Surrogate-model predictions for known or invented materials (not first-principles results)

| Crystal | Symmetry | Method | Electronic permittivity by r2SCAN |
|---|---|---|---|
| TcTiLi4O6 | P2/m, #10 | ML-r2SCAN meta-GGA | 4.98 |